Estimates, from a fitted model

For each compound: ML-estimated static relative permittivity; ML-estimated band-gap energy [eV]; ML-estimated atomic volume Ω [Å³]; ML-estimated incompressibility [gigapascals]; ML-estimated thermal conductivity [W/m·K]
Al2CoSe4: 9.4 2.06 23.0 43.0 3.33
BaP2H12CCl2O11: 5.7 6.72 11.26 24.5 1.08
P5BrO7: 6.0 4.81 17.26 14.0 2.54
Be0.2Co0.8O: 13.1 2.86 9.39 180 6.8
Ag2Cr2S4SrTe: 16.8 0.94 20.6 57 0.54
TaS2F: 31.7 1.57 20.0 36.6 3.77
Gd0.3Lu0.7CrO4: 12.3 1.29 13.28 135 3.70
KCaPdF5: 5.5 2.87 15.91 44.8 1.93